Machine-learning estimates, not calculations

formula & symmetry & case & functional & migration barrier [eV] \\
\hline
tetragonal zirconium dioxide & P4_2/nmc, tetragonal & sodium diffusing interstitially, q=+1 & ML-predicted HSE06 & 1.94 \\
3C-silicon carbide & F-43m, cubic & carbon-vacancy-assisted migration of carbon-site indium, q=-1 & surrogate r2SCAN & 5.27 \\